Surrogate-model predictions

Crystal & Functional & Remark & Ideal work of separation [J m-2] \\
\hline
cubic C(100) covered by Y$_2$Si$_2$O$_7$(110) & ML-estimated r²SCAN+rVV10 & - & 1.19 \\
Pd$_2$Ge(10-10) covered by PtIn$_2$(110) & ML-estimated r²SCAN+rVV10 & - & 2.31 \\
CoAl(110)–lithium niobate-type LiTaO$_3$(10−10) interface & ML-estimated r²SCAN+rVV10 & this method failed a lab check: a work of adhesion's change between two substrates & 1.35 \\
Ce(001)–zircon-type YVO$_4$(100) interface & ML-estimated r²SCAN+rVV10 & this method failed a lab check: a work of adhesion's change between two substrates & 1.78 \\
V$_3$B$_4$(001) covered by Mo$_3$Al$_2$C(100) & ML-estimated r²SCAN+rVV10 & - & 5.85 \\
Gd$_3$NbO$_7$(010) covered by ZrGe$_2$(010) & ML-estimated r²SCAN+rVV10 & this method failed a lab check: work of separation & 0.98 \\
TaNi$_2$(110) covered by Nb$_2$B$_3$(010) & ML-estimated r²SCAN+rVV10 & - & 4.37 \\
MgB$_2$(10-10) covered by Cu(100) & ML-estimated r²SCAN+rVV10 & - & 3.32 \\
HoTl(110) covered by NdS(100) & ML-estimated r²SCAN+rVV10 & - & 1.17 \\
NaI(100) covered by Co$_2$FeAl(100) & ML-estimated r²SCAN+rVV10 & this method failed a lab check: work of separation & 0.79 \\
TiW(100) [bcc (100)] covered by Ti$_2$C(100) & ML-estimated r²SCAN+rVV10 & - & 4.91 \\
TiN(100) covered by WSi$_2$(101) & ML-estimated r²SCAN+rVV10 & - & 1.69 \\